Surrogate-model predictions:

With ML-r2SCAN+rVV10 with HSE06 band edges, we obtain for the Cu_Si defect in Sc3CuSiSe7 (space group P6_3) (under the most favorable growth conditions for the defect) (remark: further charges may be stable) a defect formation energy E^f for a mid-gap Fermi level of 1.14 eV. With ML-r2SCAN with HSE06 band edges, we obtain for the H_i defect in MgZn5O6 (space group Cm) (under the most favorable growth conditions for the defect) (remark: further charges may be stable) a defect formation energy E^f for a mid-gap Fermi level of 0.58 eV. With ML-r2SCAN+rVV10 with HSE06 band edges, we obtain for the Ir_S defect in Ir2S3 (space group P-1) (under the most favorable growth conditions for the defect) (remark: further charges may be stable) a defect formation energy E^f for a mid-gap Fermi level of 2.78 eV. With ML-r2SCAN+rVV10 with HSE06 band edges, we obtain for the As_In defect in ordered InSb0.5As0.5 (space group I-42d) (under the most favorable growth conditions for the defect) (remark: further charges may be stable) a defect formation energy E^f for a mid-gap Fermi level of 1.50 eV. Calculations on the Mg_i defect in Bi2GeSe4 (space group Cm) with an ML model of the study of a defect (r2SCAN+rVV10, against HSE06's band edges) (remark: further charges may be stable) yield a ΔEf of the defect at midgap under optimal growth conditions for its formation of 0.63 eV. Calculations on I on Te's site in Ga2Te3 (space group Cc) (in the growth that favours it most) with ML-r2SCAN+rVV10 with HSE06 band edges (remark: further charges may be stable) yield a defect formation energy E^f for a mid-gap Fermi level of 1.16 eV. With an ML model of the study of a defect (r2SCAN, against HSE06's band edges), we obtain for the Cl_i defect in Mg4As2Te (space group R-3m) (remark: further charges may be stable) a ΔEf of the defect at midgap under optimal growth conditions for its formation of 2.17 eV. Calculations on the La_Ba defect in barite (BaSO4) (under the most favorable growth conditions for the defect) with ML-r2SCAN with HSE06 band edges (remark: further charges may be stable) yield a defect formation energy E^f for a mid-gap Fermi level of 0.69 eV. With ML-r2SCAN+rVV10 with HSE06 band edges, we obtain for the As_Se defect in YScSe3 (space group C2/m) (under the most favorable growth conditions for the defect) (remark: further charges may be stable) a defect formation energy E^f for a mid-gap Fermi level of 1.26 eV. Calculations on the S_i defect in PbBr2 (space group P-3m1) with an ML model of the study of a defect (r2SCAN+rVV10, against HSE06's band edges) (remark: further charges may be stable) yield a ΔEf of the defect at midgap under optimal growth conditions for its formation of 1.50 eV. Calculations on the N_Te defect in ordered Mg0.5Zn0.5Te (space group P-4m2) with an ML model of the study of a defect (r2SCAN, against HSE06's band edges) (remark: further charges may be stable) yield a ΔEf of the defect at midgap under optimal growth conditions for its formation of 1.52 eV. Calculations on the Na_i defect in Li7TaO6 (space group R3) (under the most favorable growth conditions for the defect) with ML-r2SCAN with HSE06 band edges (remark: further charges may be stable) yield a defect formation energy E^f for a mid-gap Fermi level of 0.66 eV.